ML estimates for known or invented materials (not calculations).

Compound; Symmetry; System; Functional; Result
VO; Pmmn; (010) surface; ML-RPBE; RPBE ΔE_ads(*O) -1.1 eV
CoGe2(211) surface; I4/mcm; -; an ML model of the study of adsorption in HSE06 (starting from r2SCAN's structures); adsorption energy E_ads of H at the HSE06 level -0.1 eV
CrHfSbO6(012) surface; Pnc2; -; an ML model of the study of adsorption in HSE06 (starting from r2SCAN's structures); adsorption energy E_ads of F at the HSE06 level -0.5 eV
Rb2ZrCl6(110) surface; Fm-3m; -; an ML model of the study of adsorption in HSE06+D4 (starting from r2SCAN+rVV10's structures); adsorption energy E_ads of CO calculated using HSE06 with the D4 dispersion correction -0.3 eV